Values estimated by a neural network for materials that may not exist (not first-principles results).

Q: What does ML-DFT-r2SCAN give for huntite (CaMg3(CO3)4)?
A: The maximum shear piezoelectric response d_shear is 12.3 pC/N.

Task: estimate the ML-r2SCAN+rVV10 and r2SCAN result for Mg3SnSe4 in No. 121.
Answer: maximum shear piezoelectric response d_shear 30.6 pC/N